Approximate values from a learned model (not calculations)

We ran ML-r²SCAN on Y7Fe6Sn4Au8 (P-3c1) and found that its Im ε_inter at ħω = 5 eV is 7.46.
We ran ML-r²SCAN on Sr3Li2Al6In7Cu2 (R-3m) and found that its Im ε_inter at ħω = 5 eV is 3.72.
We ran ML-r²SCAN on Ir3Au7 (Im-3m) and found that its Im ε_inter at ħω = 5 eV is 5.95.
When Mg8IrPt2 (C2/m) is calculated with ML-r²SCAN, the Im ε_inter at ħω = 5 eV is 4.05.
We ran ML-r²SCAN on In2PdZn3Al4 (P-4m2) and found that its Im ε_inter at ħω = 5 eV is 3.36.
We ran ML-r2SCAN+rVV10 on Sr4SmGaTe2S2 (P21/m) and found that its Im ε_inter at ħω = 5 eV is 6.02.
When CdBi3Te2Rh (P-3m1) is calculated with ML-r²SCAN, the Im ε_inter at ħω = 5 eV is 5.62.
We ran ML-r2SCAN+rVV10 on EuHo3S5 (P-31m) and found that its Im ε_inter at ħω = 5 eV is 5.74.
We ran ML-r²SCAN on CaPt2C3 (P6/mmm) and found that its Im ε_inter at ħω = 5 eV is 4.95.
We ran ML-r²SCAN on NaLa3Tl4 (R3) and found that its Im ε_inter at ħω = 5 eV is 6.27.
When Al11VSiNi (F222) is calculated with ML-r²SCAN, the Im ε_inter at ħω = 5 eV is 7.77.
We ran ML-r²SCAN on YPt6Sb4 (P-6m2) and found that its Im ε_inter at ħω = 5 eV is 9.2.